According to ML-HSE06 hybrid DFT, (CdO)₂F₄·3H₂O (C2/c, monoclinic) has a predicted band-gap energy of 5.28 eV. According to ML-r2SCAN meta-GGA, Ta4Ga2CAs (P-3m1) has a plasma energy ħω_p of 4.03 eV. According to an ML model of the study of adsorption in HSE06 (starting from r2SCAN's structures), HfIn₂Ge(1 0 1) (P4/mmm, tetragonal) has an energy of hydrogen adsorption with the Heyd–Scuseria–Ernzerhof (HSE06) functional of -0.18 eV. According to ML-r2SCAN+rVV10, the CoSi₂ (111)/1L WSSe (Se side down) junction has an energy per unit area to separate the interface into unrelaxed slabs of 0.37 J/m². At the ML-r2SCAN meta-GGA level, Sn₇LiSb₈F₄₈ (Fm-3m, cubic) shows a predicted band-gap energy of 0.00 eV. According to ML-r2SCAN meta-GGA, a neutral N vacancy in RbHf4N3 (P63/mmc) (N-rich) has a formation energy of 3.78 eV. At the ML-HSE06+SOC level, the Hg₀.₆₂₅Zn₀.₃₇₅S₀.₈₁₂₅Te₀.₁₈₇₅–AlGaAs (Al fraction 0.4375) heterointerface, pseudomorphic on Zn₀.₀₆₂₅Cd₀.₉₃₇₅S(001) (remark: this method failed a lab check) shows a barrier height for electrons going from Hg₀.₆₂₅Zn₀.₃₇₅S₀.₈₁₂₅Te₀.₁₈₇₅ to Al₀.₄₃₇₅Ga₀.₅₆₂₅As of 1.12 eV. At the ML-r2SCAN+rVV10 with HSE06 band edges level, Re (0001) on top of orthorhombic perovskite-type YAlO₃ (001) shows a φBn of 3.34 eV. According to ML-r2SCAN with HSE06 band edges, a Hᵢ center in CoTiWO₆ (P-31c, trigonal) (remark: further charges may be stable) has a (0/+1) level relative to the valence band maximum of 2.97 eV. According to ML-r2SCAN meta-GGA, Ba₂Pt₂ZnGe₃ (P-42m, tetragonal) has a K0 of 69 GPa. According to ML-r2SCAN meta-GGA, Sc₂P₃N₇(1 0 0) (P-42₁m, tetragonal) has an ionization potential of 5.62 eV. According to ML-r2SCAN meta-GGA, GdGe₂La₂(1 0 3) (I4/mmm, tetragonal) has a work function of 3.05 eV.